Surrogate-model predictions

HfSiO4 [I41/amd], substitutional Mg on the Hf site immediately neighbouring the Cu_Si substitutional defect | ML-predicted HSE06 (remark: shallow levels aren't counted) | -2/-3 charge-state transition energy above the VBM: 2.29 eV
diamond cubic Si, interstitial Ni and Pt substituting for Si side by side | ML-HSE06 (remark: shallow levels aren't counted) | transition level for 0/-1 relative to the VBM: 0.82 eV
fluorite CaF2, Be on Ca's site next to In on Ca's site | estimated HSE06 (remark: shallow levels aren't counted) | +1/-1 charge-state transition energy above the VBM: 7.34 eV
m-HfO2, complex of Nb substituting for Hf and interstitial Fe | ML-predicted HSE06 (remark: shallow levels aren't counted) | 0/-1 level, VBM-referenced: 4.45 eV